These calculated values have been blurred a little, so none is exact.

We consider Si interstitial migration in zinc-blende ZnSe (doubly positive), for which the approximate r2SCAN meta-GGA energy barrier for three-dimensional migration is 0.9 eV.
Approximate HSE06 hybrid DFT predicts the complex binding energy (neutral defects, > 0 is attractive) for the Mg_Si-Ti_Si complex in 4H-carborundum to be -0.2 eV.
Modelling substitutional B on Ge or Si sites at the Si₀.₇₅Ge₀.₂₅/Si(001) interface (1.69·10¹⁴ at./cm²) (remark: the alloy is an ordered stand-in) with approximate r2SCAN meta-GGA, one finds that the partition energy ΔE_part (Si₀.₇₅Ge₀.₂₅ − Si) is -0.16 eV.
Entry for substitutional Zn on Ge or Si sites at the Si₀.₅Ge₀.₅/Si(001) interface (0.84·10¹⁴ at./cm²) (remark: the alloy is an ordered stand-in): approximate r2SCAN meta-GGA dopant segregation energy (interface minus Si bulk) = -0.4 eV.
We report the approximate r2SCAN meta-GGA dopant segregation energy (interface minus Si bulk) for Bi in place of Ge or Si at the interface of Ge on Si(110) (0.8×10¹⁴ per cm²) as about -0.08 eV.
The complex binding energy (neutral defects, > 0 is attractive) obtained with approximate HSE06 hybrid DFT for Hf on In's site next to a vacancy of Zn in InGaZnO4 (P2/m, an ordered alloy) (remark: the host may rearrange around v_Zn(0)) is 2.44 eV.
Result for Co interstitial migration in zinc-blende indium monophosphide (singly positive, unpaired electrons: 2) (remark: The search reached its limit of time before it had tried every likely hop, so a lower path is likelier than usual), approximate HSE06 hybrid DFT level, energy barrier for three-dimensional migration: about 0.64 eV.
